Estimates, from a fitted model

Columns: ML-estimated static relative permittivity; ML-estimated fusion temperature [K]; ML-estimated energy gap [eV]; ML-estimated ΔH_f [eV per atom]; ML-estimated hardness [GPa]
HgO8SrW2 [I4_1/a, no. 88] is 11 1400 3.90 -2.21 3.68
BaK2O7V2 is 10 1200 3.22 -2.64 2.49
Ni5TaN5 is 18 1600 1.19 -0.26 11.4
C6O27Y10 is 12 1800 6.10 -3.09 5.9
Be0.13Mg0.87O is 10 2500 7.67 -3.10 9.3
DyFe3O21Sm4Yb6 is 22 2200 2.98 -3.35 9.9
Co2IO7V is 10 1100 2.35 -1.48 4.75
O8SnZr3 [Pbcn, no. 60] is 21 2300 4.93 -3.33 10.0
I15LuTe3 is 7.3 580 1.61 -0.38 0.73
Sr3CaRuO6 is 14 2000 1.05 -2.71 9.1
CoO12RuSe3Sn is 11 960 2.19 -1.11 4.69
Ca5Nb2O15Ta2 is 34 2100 4.01 -3.27 7.4
BaO6PdTe is 10 1500 2.07 -1.54 5.3
BaSr4Sb4O15 is 16 1900 4.14 -2.50 7.8
Nb2NiO9Sr3 is 29 2200 3.27 -2.98 8.8
BaSe4Y2 is 14 1800 2.29 -2.25 2.53
Ba2Yb0.1Tb0.9NbCe0.018O6.036 is 42 2600 3.57 -3.43 7.9
Mg0.5Sn0.5Te is 33 1100 0.71 -0.62 1.23
FeLi2O4Ti is 22 1500 1.51 -2.52 5.6
O9SiSr2V2 is 11 1500 2.96 -2.98 6.4
Ba4ZnSn2P6 is 16 1400 0.95 -0.90 3.56
Eu3O8Re is 18 1900 2.32 -2.94 7.8
Al2As2K2S9 is 9 860 2.61 -0.88 1.45
F6FeZr is 6.1 1000 3.45 -3.39 3.02
Be0.48Ca0.52O is 10 2000 7.07 -3.20 7.8
Sr4NdCo3O10 is 16 1800 1.28 -2.47 7.4
As6CuH8Na4O22 is 6.3 800 3.44 -1.46 3.24
DyGdO3 is 21 2500 5.62 -3.84 6.7
Ag2O12Te4W [C2/c, no. 15] is 20 960 3.36 -1.20 3.15
Ca0.3Sr0.7MnO3 is 40 1800 1.69 -2.56 9.6
CuO3Y is 12 1700 1.67 -2.34 8.2
Ba2Sm0.98La0.02NbCe0.018O6.04 is 45 2500 3.84 -3.37 6.4